V$_{\mathrm{Po}}^{0}$ in K$_{9}$Sb$_{5}$SnPo$_{5}$ [#84] was studied in ML-r2SCAN+rVV10, where its ΔM$_{tot}$ per vacancy equals -0.001 Bohr magnetons.